In4C3 (space group I-43d), (211) surface; ML-DFT (r2SCAN); ionisation energy: 4.35 eV
Ba8Mg3ZnGa16Sn12 (space group Cmcm); ML-DFT (r2SCAN); unscreened plasma frequency: 2.41 eV